Estimates, from a fitted model

Columns: ML-estimated band gap energy [eV]; ML-estimated atomic volume [Å³]; ML-estimated Debye temperature [K]
Rb1.85K0.15ZrF2S2O6: 5.14 17.06 280
CuBi0.6Sb0.4SCl2: 1.41 22.2 210
Fe$_{0.22}$Cr$_{1.78}$O$_{3}$: 2.36 9.74 650
Bi$_{4}$Ge$_{0.62}$Si$_{2.38}$S$_{12}$ [I$\bar{4}$3d, #220]: 1.84 24.1 220
YB(TaO$_{4}$)$_{2}$: 4.73 11.22 470
La$_{0.8}$Ce$_{0.2}$AgTeS: 1.35 26.3 210
CsPr0.97Eu0.03O2 [R-3m]: 3.75 20.5 260
RbGe$_{5}$BO$_{12}$: 4.81 13.32 430
Cu$_{3}$Sb$_{0.78}$Sn$_{0.22}$S$_{4}$: 0.91 19.61 300
WSe$_{1.85}$S$_{0.15}$: 1.64 20.0 240
Ba0.6Sr1.4ZnWO6: 3.61 12.85 370
KFeC$_{2}$O$_{6}$: 2.72 12.26 410
Rb$_{0.5}$Na$_{0.5}$AsSe$_{2}$: 1.85 29.1 160
H$_{4}$Ca$_{3}$C$_{4}$I$_{4}$S$_{4}$: 3.46 22.3 190
Cu$_{8}$SnS$_{6}$: 1.24 16.79 270
Li$_{3}$P$_{0.99}$Si$_{0.01}$: 1.88 14.94 630
Mg$_{2}$MoSeO$_{7}$: 4.56 13.33 370
Al$_{1.3}$Ga$_{0.7}$Se$_{3}$: 2.80 24.6 260
CsBMnO$_{3}$: 3.97 16.26 300
P$_{2}$IO$_{6}$: 4.18 15.26 280
Rb$_{3}$Nb$_{2}$SbS$_{11}$: 1.99 26.9 200
K$_{2}$PdBr$_{6}$ [P4/mnc, #128]: 1.59 30.0 140
Na$_{2}$NiGe$_{3}$S$_{8}$: 2.21 22.3 250
ZnW$_{0.65}$Mo$_{0.35}$O$_{4}$: 3.31 11.81 360
CeV$_{2}$BO$_{8}$: 2.25 13.02 430
LaAgSe$_{2}$ [P2$_{1}$/c, #14]: 1.73 25.4 210
Rb$_{3}$Lu(SbO$_{4}$)$_{2}$: 3.89 17.32 290
Cs0.3Rb0.7EuI3: 2.64 47.2 110
CsCa$_{0.99}$Tm$_{0.01}$Br$_{2.4}$I$_{0.6}$: 6.08 38.6 140
Co$_{0.98}$Cu$_{0.02}$I$_{2}$: 3.35 31.0 130
RbAl0.15In4.85S6: 2.28 26.3 200
Ta$_{0.2}$Nb$_{2.8}$Cl$_{8}$: 0.97 22.5 230